Estimates, from a fitted model

material=Fd-3m TiMg2S4, property=ML-estimated isotropic shear modulus, value=30 GPa